Approximate values: calculated results with some random noise added.

Within the approximate r2SCAN+rVV10 approximation, the reversible work per unit area to separate the interface into two free surfaces for an Au(111) coating on ZrSiO₄(101) (remark: this method failed a lab check: a work of adhesion's change between two substrates) takes the value 1.31 J m-2.
What does approximate r2SCAN+rVV10 give for the work per unit area to separate the interface into two free surfaces of Pnma Sr2Sn(001) on F-43m GaP(100)? about 0.71 J m-2.
Result for an Ir(111) coating on CaMoO₄(112) (remark: this method failed a lab check: a work of adhesion's change between two substrates), approximate r2SCAN+rVV10 level, reversible work per unit area to separate the interface into two free surfaces: about 1.0 J m-2.
Going by approximate r2SCAN+rVV10, the work per unit area to separate the interface into two free surfaces for TiC(100) on As₂Te₃(001) (remark: this method failed a lab check: work of separation) should be 0.44 J m-2.
Estimated reversible work per unit area to separate the interface into two free surfaces for Na(110) on Ti-ended Ti5Si3(10−11) (Mn5Si3 structure) (approximate r2SCAN+rVV10): 1.18 J m-2.
For the reversible work per unit area to separate the interface into two free surfaces of a CuAu(101) coating on BAs(110) (remark: this method failed its lab check), approximate r2SCAN+rVV10 yields about 1.7 J m-2.
The approximate r2SCAN+rVV10 work per unit area to separate the interface into two free surfaces for Sr₃V₂O₈(0001) on Sr₃SiO₅(110) is 1.51 J m-2.
The work per unit area to separate the interface into two free surfaces obtained with approximate r2SCAN+rVV10 for Pm-3m KTaO3(110) on Fm-3m TmN(100) is 0.5 J m-2.
Using approximate r2SCAN+rVV10, we find that the work per unit area to separate the interface into two free surfaces for cubic TaN(100) on RbSmSe₂(101̄4) (remark: this method failed a lab check: work of separation) is 0.99 J m-2.
Approximate r2SCAN+rVV10 puts the work per unit area to separate the interface into two free surfaces for Pbam Pb3O4(100) on R3m BaTiO3(11-20) at about 1.4 J m-2.
Entry for I4/mmm In(101) on P-4m2 AlInAs2(112) [zincblende (110)] (remark: this method failed a lab check: work of separation): approximate r2SCAN+rVV10 work per unit area to separate the interface into two free surfaces = about 0.88 J m-2.
What does approximate r2SCAN+rVV10 give for the reversible work per unit area to separate the interface into two free surfaces of a Tl(0001) coating on tungsten carbide-structured TaN(101̄0)? 1.96 J m-2.
Turning to Fm-3m NdSe(100) on F-43m CdS(100) (remark: this method failed a lab check: work of separation), the approximate r2SCAN+rVV10 work per unit area to separate the interface into two free surfaces amounts to 1.92 J m-2.
With exchange and correlation described by approximate r2SCAN+rVV10, the work per unit area to separate the interface into two free surfaces for YbPd(110) on Cu₃TaSe₄(110) (remark: this method failed a lab check: work of separation) is 1.7 J m-2.
For Er(101̄0) on Ni₃S₂(101̄1), the approximate r2SCAN+rVV10 work per unit area to separate the interface into two free surfaces is 3.05 J m-2.
For PtGe(001) on AlTi₄N₃(0001), the work per unit area to separate the interface into two free surfaces expected from approximate r2SCAN+rVV10 is 4.57 J m-2.
With exchange and correlation described by approximate r2SCAN+rVV10, the work per unit area to separate the interface into two free surfaces for C2/m Hf2Te(001) on Pnma Ni2Si(001) is about 1.82 J m-2.
With approximate r2SCAN+rVV10, the work per unit area to separate the interface into two free surfaces for CaGeN₂(100) on Bi₄Ge₃O₁₂(110) is about 2.80 J m-2.
